ML-r²SCAN predicts that Sc2RhPtAl4 (Pmmn) has a free-carrier plasma frequency of 3.67 eV.
ML-r²SCAN gives Cu3S2 (P-421m, no. 113) an enthalpy of formation of -0.26 eV/atom.
ML-r²SCAN+rVV10 predicts that amorphous La₂O₃-HfO₂-PbO-TeO₂ (molar ratio 47.1:42.6:5.9:4.4) (remark: a learned potential made the glass) has an energy of formation from the elements of -3.58 eV/atom.
ML-r²SCAN predicts that amorphous La48Si20N20Nb12 at 2.659 g/cm³ (remark: a learned potential made the glass) has a dielectric constant κ (static) of 19.0.
ML-r²SCAN gives largely disordered TcNb on amorphous HfSiO4 with 4.5 O/nm² between them (remark: a learned potential made the glass; this method failed a lab check) an eWF of 4.48 eV.
ML-r²SCAN gives the (11-20) surface of Sc10TaSiNi7 (P-3, no. 147) a work function Φ of 3.17 eV.
ML-DD-RSH-CAM gives interstitial H in Ba2PbTiO6 (R-3m) (remark: further charges may be stable) a (+1/0) thermodynamic transition level above the valence band edge of 3.49 eV.
ML-HSE predicts that melt-quenched amorphous Sr0.35Si0.34La0.31O1.495 (remark: a learned potential made the glass) has a predicted gap with tail states of 5.21 eV.